ML-r2SCAN+U predicts that WCeBa$_{2}$O$_{6}$ (P$\bar{1}$) has an E$_{form}$ of -3.10 eV per atom.
an ML model of the study of a defect (r2SCAN, against HSE06's band edges) predicts that the Si$_{i}$ defect in SrO (Fm$\bar{3}$m) (remark: further charges may be stable) has a defect formation energy at mid-gap under the most favorable growth conditions of 2.04 eV.
ML-DFT (r2SCAN) gives amorphous Ti$_{52}$Ni$_{15}$La$_{33}$ (remark: a learned potential made the glass) a mass density of 5.85 g cm⁻³.
ML-DFT (r2SCAN) gives the (10$\bar{1}$2) surface plane of Pd$_{3}$Al$_{2}$Sc$_{4}$Sm$_{3}$ (P$\bar{3}$m1) a γ$_{surf}$ of 1.24 J/m².